Bi3Ta on amorphous HfO2 was studied in ML-r2SCAN meta-GGA (remark: a learned potential made the glass), where its rigid work of separation equals 0.26 J m⁻².